Surrogate-model predictions for real and hypothetical materials.

compound  space group  functional  high-frequency dielectric constant ε_∞ (r2SCAN)
Li₃PS₄  Pmn2₁  ML-r2SCAN  3.83